# Properties predicted by machine learning for real and hypothetical materials

| Formula | Space group | Functional | DOS at EF [per eV per atom] |
|---|---|---|---|
| ZrPd7Bi2 | I4/mmm | ML-DFT-r2SCAN | 0.315 |